Estimated by a model fitted to DFT

At the surrogate r2SCAN level, the Ni_N–V_N complex in TaN (P-6m2) (WC-type) shows a migration barrier of 4.77 eV. At the surrogate r2SCAN level, vacancy-mediated Pd_Au (V_Au partner) in Au (Fm-3m) (fcc) shows an energy barrier for diffusion (excluding formation) of 0.97 eV. According to ML-r2SCAN, the +1 state of Pt on interstitial sites in rock-salt MgO has a migration enthalpy of 0.64 eV. According to estimated r2SCAN, Ru_i in charge state +1 in SiC (4H) has a kinetic barrier to long-range diffusion of 2.34 eV. According to surrogate r2SCAN, mobile interstitial Ba, q = +2 in SnO (tetragonal) has a hopping barrier for long-range diffusion of 0.8 eV. At the estimated HSE06 level, Sb atom at an interstitial site [+3] in Al2O3 (R-3c) (corundum) shows an activation energy for migration of 3.16 eV. According to ML-estimated r2SCAN, Sn migration by the interstitial mechanism in Sc2O3 (Ia-3) (bixbyite, charge 0) has a long-range migration barrier of 1.29 eV. According to surrogate r2SCAN, interstitial Ba atoms [+2] in Si (Fd-3m) (diamond-cubic) has a migration enthalpy of 1.29 eV.